| Crystal | Space group | Method | Lowest unscreened intraband plasma energy over electric-field directions [eV] |
|---|---|---|---|
| Ti3B4 | Immm, no. 71 | ML-r²SCAN | 3.21 |
| MgNiLi4Zn2 | P4/mmm | ML-r²SCAN | 6.21 |
| Zr3Mn3Hg | Cmcm, no. 63 | ML-r²SCAN | 1.71 |
| Ba2AuGe6Ga4 | R-3m | ML-r²SCAN | 1.34 |